Estimated by a model fitted to DFT

{"formula": "I41md NbAs(001) on Fm-3m NaI(110)", "xc": "estimated r²SCAN+rVV10", "remark": "this method failed a lab check: work of separation", "work of separation [J/m2]": 0.9}
{"formula": "P63/mmc Tm(10-10) on R-3m B6O(01-12)", "xc": "estimated r²SCAN+rVV10", "remark": "this method failed a lab check: work of separation", "work of separation [J/m2]": 4.11}
{"formula": "TiSi (210)–Fe (110) interface", "xc": "estimated r²SCAN+rVV10", "remark": "this method has passed no lab check, and failed one on pairs that react", "work of separation [J/m2]": 4.08}
{"formula": "NiSi2 (111) covered by Ru (10-10)", "xc": "estimated r²SCAN+rVV10", "work of separation [J/m2]": 4.06}